Surrogate-model predictions

An As$_{\mathrm{Hf}}$-Co$_{\mathrm{i}}$ pair in baddeleyite-type HfO$_2$ was studied in surrogate HSE06 (remark: shallow levels aren't counted), where its transition level above valence band (-3/-4) equals 5.44 eV.